| compound | space group | functional | αs (opaque sample) [%] |
|---|---|---|---|
| Ce1 Ge3 Ni1 | I4mm | ML-r2SCAN | 40.2 |
| Hf2Mn2Ga3Cu6 | R3 | ML-r2SCAN | 43.6 |
| Au2 Cu1 Zn6 | C2/m | ML-r2SCAN | 21.5 |
| Ag5 Au1 Ni6 | Cmmm | ML-r2SCAN | 33.0 |
| Ca2 Co1 | Fm-3m | ML-r2SCAN | 45.5 |
| Co1 Fe1 Nb1 Ru1 | F-43m | ML-r2SCAN | 41.9 |
| Bi2 Ca1 Zn1 | I4/mmm | ML-r2SCAN | 46.8 |
| Se8 Sn1 V4 | P6_422 | ML-r²SCAN+rVV10 | 64.2 |
| Ga2 In9 Pd3 Si8 Ti6 | C2/m | ML-r2SCAN | 40.3 |
| B2 Mn3 Pr1 | P6/mmm | ML-r2SCAN | 45.9 |
| Au1 Cu1 La1 | P-6m2 | ML-r2SCAN | 33.7 |
| Ce2 Mo1 N3 | Immm | ML-r2SCAN | 50.5 |
| Co2 Er1 Ge1 P1 | I4mm | ML-r2SCAN | 48.9 |
| Cu1 La1 Mg1 | P6_3/mmc | ML-r2SCAN | 35.2 |
| Cu2 Hf2 V1 | P4/mbm | ML-r2SCAN | 43.6 |
| Ni1 Si2 Ti2 | P4/mbm | ML-r2SCAN | 46.8 |